crystal	theory	n-type SBH [eV]
Ag(111)–La₂SiO₅(−101) (X1 oxyorthosilicate structure) interface	ML-r²SCAN+rVV10 with HSE06 band edges	2.97